# Predictions of a model fitted to DFT (not simulated directly)

As4 Ca1 Mg1 Si2 [I4̄, No. 82], for T = 300 K by ML-DFT-r2SCAN → specific-heat-weighted anharmonic phonon linewidth in percent of frequency 2.69
C₅H₂BrI₂N [P1̄, No. 2] by ML-DFT-HSE06 → estimated minimum direct band gap 3.61 eV